- Li<sub>4</sub>MoO<sub>5</sub> (space group #15): ML-DFT (r2SCAN) hole effective mass m<sub>h</sub>* 3.5 m_0
- Rb4Na2TeSe2 (space group R-3c): ML-r²SCAN+rVV10 hole effective mass m<sub>h</sub>* 3.9 m_0
- Cl12H12BiI3N2 (space group I-4): ML-r²SCAN+rVV10 hole effective mass m<sub>h</sub>* 4.1 m_0
- TlAg<sub>2</sub>AlF<sub>6</sub> (space group #148): ML-DFT (r2SCAN) hole effective mass m<sub>h</sub>* 9.0 m_0
- Fe<sub>6</sub>Ru<sub>4</sub>O<sub>15</sub> (space group #2): ML-r²SCAN+U hole effective mass m<sub>h</sub>* 6.6 m_0
- Ca<sub>2</sub>SiTe<sub>2</sub>S<sub>2</sub> (space group #1): ML-r²SCAN+rVV10 hole effective mass m<sub>h</sub>* 0.64 m_0
- FeScInTe<sub>3</sub> (space group #63): ML-r²SCAN+rVV10 hole effective mass m<sub>h</sub>* 0.57 m_0
- Pb<sub>3</sub>O<sub>2</sub>(SnO<sub>3</sub>) (space group #36): ML-r²SCAN+rVV10 hole effective mass m<sub>h</sub>* 2.03 m_0